Q: What does ML-DFT-r2SCAN give for Hf2Sc3Ta6Mn9Nb4 in P4/mmm?
A: The predicted VBM–CBM gap is 0.0 eV.

Q: What does ML-DFT-r2SCAN give for barium aluminum niobate in P-3m1 (at a temperature of 300 K)?
A: The lattice thermal conductivity κl in the absence of isotopic disorder is 6 W m-1 K-1.

Q: What does ML-DFT-r2SCAN give for a (100)-oriented surface of barium indate in P21/c?
A: The E_vac − E_VBM is 5.4 eV.

Q: What does ML-r2SCAN on a learned potential's paths give for V_O migration in calcium zirconium oxide in Pm-3m (ion charge: -2, path: the easiest)?
A: The migration barrier Em is 0.5 eV.